Surrogate-model predictions for real and hypothetical materials (not simulated directly):

1. La-Pt-Sn compound La5Pt2Sn in I4/mcm: ML-DFT-r2SCAN bulk modulus 54 GPa